Neural-network predictions for known or invented materials (not calculations):

We ran ML-r2SCAN+rVV10 on a BaMnSbF(101) slab [No. 129] (from the bulk band edges) and found that its ionisation energy is 3.55 eV.
We ran ML-DFT-HSE06 on a CsLuCdTe3(011) slab [No. 63] (from the bulk band edges) and found that its ionisation energy is 4.89 eV.
When a Na3MoO5(001) slab [No. 139] (from the bulk band edges) is calculated with ML-r2SCAN+rVV10, the ionisation energy is 5.19 eV.
We ran ML-r2SCAN+U on a Ba3PbRu2O9(0001) slab [No. 194] (from the bulk band edges) and found that its ionisation energy is 3.63 eV.
We ran ML-DFT-HSE06 on a KBe2(BO3)F2(01-12) slab [No. 155] (from the bulk band edges) and found that its ionisation energy is 8.24 eV.
We ran ML-DFT-r2SCAN on a Li5NbO4(201) slab [No. 2] (from the bulk band edges) and found that its ionisation energy is 2.28 eV.
We ran ML-r2SCAN+rVV10 on a PtTe2O5(100) slab [No. 15] (from the bulk band edges) and found that its ionisation energy is 4.65 eV.
We ran ML-DFT-r2SCAN on a GeSi8C9(001) slab [No. 119] (from the bulk band edges) and found that its ionisation energy is 5.59 eV.
We ran ML-DFT-HSE06 on a melilite Sr2CoGe2O7(110) slab (from the bulk band edges) and found that its ionisation energy is 5.58 eV.
We ran ML-DFT-r2SCAN on the (112) surface of AgBiOSe [P4/nmm] (from the bulk band edges) and found that its ionisation energy is 4.85 eV.
When a Cs2NaFeF6(100) slab [No. 12] (from the bulk band edges) is calculated with ML-DFT-HSE06, the ionisation energy is 6.92 eV.
We ran ML-DFT-r2SCAN on the (10-1) surface of Ba2Sb2Te5 [P21/c] (from the bulk band edges) and found that its ionisation energy is 4.32 eV.
We ran ML-DFT-HSE06 on an AuInSiTe4(100) slab [No. 44] (from the bulk band edges) and found that its ionisation energy is 5.31 eV.
We ran ML-DFT-HSE06 on a Ba6ZrO8(112) slab [No. 139] (from the bulk band edges) and found that its ionisation energy is 3.23 eV.
When a FrSr3ClF6(21-30) slab [No. 164] (from the bulk band edges) is calculated with ML-DFT-HSE06, the ionisation energy is 7.20 eV.
When a LaVSe4(110) slab [No. 141] (from the bulk band edges) is calculated with ML-DFT-r2SCAN, the ionisation energy is 6.29 eV.